crystal, symmetry, case, functional, surface energy γ [J/m^2]
orthorhombic CaY2O4, "Pnma, orthorhombic", (001) face, ML-r2SCAN, 0.97
monoclinic Mg8Zn2Ga, "C2/m, monoclinic", (310) face, ML-r2SCAN, 0.73
Li8Ca9Mg3Sn4P16, C2/c, (110) surface, ML-r2SCAN, 0.76
BaWO4-II, -, (112) face, ML-r²SCAN+rVV10, 0.65
monoclinic Cd3Be4Te7, "C2, monoclinic", (421) face, ML-r2SCAN, 0.33
monoclinic Rb5ErBr8, "C2/m, monoclinic", (20-1) face, ML-r²SCAN+rVV10, 0.19
AgAuIn2S4, I-42m, (001) surface, ML-r2SCAN, 0.25
orthorhombic RbTaNb12O33, "Pmmm, orthorhombic", (102) face, ML-r2SCAN, 0.73